* amorphous zirconium hafnium silicon yttrium oxide (Hf/(Zr+Hf+Si+Y) = 0.33, Si/(Zr+Hf+Si+Y) = 0.22, Y/(Zr+Hf+Si+Y) = 0.08): ML-r²SCAN+rVV10 (remark: a learned potential made the glass) density 6.08 g/cm³
* c-BN (001) with a ZrRuSi overlayer: ML-r2SCAN interface energy 3.49 J/m²
* CuSi2O5 (P-31c): ML-r²SCAN+U bulk modulus 54 GPa
* MgMn2SnO6 (R3): ML-r²SCAN+U and HSE06 static dielectric constant 14.1